Surrogate-model predictions

We ran ML-predicted HSE06 on Li on Ga's site next to interstitial Mn in wurtzite GaN (remark: shallow levels aren't counted) and found that its (+2/+1) level measured from the valence band maximum is 0.39 eV.

We ran ML-predicted HSE06 on interstitial chlorine beside phosphorus on the oxygen site in hexagonal La2O3 (space group P-3m1) (remark: shallow levels aren't counted) and found that its position of the +2/+1 level above the VBM is 2.75 eV.

We ran estimated HSE06 on Ca on Al's site next to interstitial K in α-Al2O3 (remark: shallow levels aren't counted) and found that its position of the +2/+1 level above the VBM is 0.4 eV.

When C at a site normally held by N with a single C atom replacing N as its nearest neighbour in β-Si3N4 is calculated with surrogate HSE06 (remark: shallow levels aren't counted), the thermodynamic charge transition level (0/-1) from the valence band is 2.59 eV.

When Na on the Hf site next to Se on the O site in monoclinic HfO2 (space group P21/c) is calculated with ML-HSE06 (remark: shallow levels aren't counted), the transition level for +3/+1 relative to the VBM is 1.52 eV.

When the B_Si-In_Si complex in 3C-SiC is calculated with ML-predicted HSE06 (remark: shallow levels aren't counted), the transition level above valence band (0/-1) is 0.65 eV.

We ran ML-predicted HSE06 on Sb on Sc's site next to Sn on Sc's site in cubic Sc2O3 (space group Ia-3) (remark: shallow levels aren't counted) and found that its +1/-1 thermodynamic level (from VBM) is 4.28 eV.

We ran ML-estimated HSE06 on the Mg_Ga-N_i complex in InGaZnO4 (space group P2/m) (an ordered alloy) (remark: shallow levels aren't counted) and found that its (0/-1) level measured from the valence band maximum is 2.24 eV.